ML estimates for materials that may not exist

orthorhombic BCuMg2Se4 in Cmcm by ML-DFT-r2SCAN => predicted lowest direct bandgap 1.62 eV
triclinic AlBi2Se2BrI4 in P-1 by ML-DFT-HSE06 => predicted lowest direct bandgap 2.13 eV
monoclinic C10H10Cl4O in Cc by ML-r2SCAN+rVV10 => predicted lowest direct bandgap 3.92 eV
monoclinic RaCrP2O8 in C2/m by ML-DFT-HSE06 => predicted lowest direct bandgap 1.69 eV
monoclinic SnCaBr4 in C2/m by ML-DFT-HSE06 => predicted lowest direct bandgap 3.34 eV
orthorhombic KSi2N3 in Pbcn by ML-DFT-HSE06 => predicted lowest direct bandgap 4.90 eV
CoAsS in P21/c by ML-GW (G0W0@r2SCAN) => predicted lowest direct bandgap 1.12 eV
tetragonal GaAl3Sb2P2 in P-4m2 by ML-GW (G0W0@r2SCAN) => predicted lowest direct bandgap 1.47 eV
orthorhombic LaBa7TeBr2Cl13 in Pbcn by ML-r2SCAN+rVV10 => predicted lowest direct bandgap 3.55 eV
monoclinic UGa2SrCl8 in P2/m by ML-r2SCAN+rVV10 => predicted lowest direct bandgap 0.92 eV
Mn2FeGaMo2O8 in Pmma by ML-r2SCAN+U => predicted lowest direct bandgap 1.80 eV
monoclinic Ca8As2S5 in C2/m by ML-DFT-HSE06 => predicted lowest direct bandgap 1.64 eV
NaSmS2 in R-3m by ML-r2SCAN+rVV10 (remark: 4f levels left out) => predicted lowest direct bandgap 3.24 eV
hexagonal Ag3Ga3Se4S2 in P63/m by ML-DFT-HSE06 => predicted lowest direct bandgap 1.59 eV
monoclinic LiMgF5 in C2/c by ML-DFT-HSE06 => predicted lowest direct bandgap 4.25 eV
monoclinic InScZnSe4 in P21/c by ML-r2SCAN+rVV10 => predicted lowest direct bandgap 1.30 eV
Mg4In2As3I5 in Pmm2 by ML-DFT-r2SCAN => predicted lowest direct bandgap 1.38 eV
trigonal ZrZnTeO6 in P-31c by ML-DFT-r2SCAN => predicted lowest direct bandgap 3.14 eV
orthorhombic Hf3Lu8Y2Se21 in Cmce by ML-r2SCAN+rVV10 => predicted lowest direct bandgap 1.47 eV
orthorhombic Pu2CuCsS4 in Cmcm by ML-DFT-HSE06 => predicted lowest direct bandgap 1.40 eV
orthorhombic Bi6SnH2Se3O12 in Pmma by ML-optB86b-vdW => predicted lowest direct bandgap 1.46 eV
monoclinic Li3NiCO7P in P21/m by ML-r2SCAN+U => predicted lowest direct bandgap 4.30 eV
monoclinic Lu2NiO7 in C2/c by ML-r2SCAN+U+rVV10 => predicted lowest direct bandgap 1.44 eV
MgAu2Cl8 in I422 by ML-r2SCAN+rVV10 => predicted lowest direct bandgap 1.62 eV